# Values estimated by a neural network for materials that may not exist (not first-principles results)

compound	space group	theory	remark	result
LiCuAl2S4	I-4	ML-r²SCAN	without LO-TO splitting	highest phonon wavenumber at q = 0 (without LO–TO splitting) 464 cm⁻¹
amorphous Si54Ge12Se21Te13	-	ML-HSE06	a learned potential made the glass	predicted E_gap (excl. tail states) 1.8 eV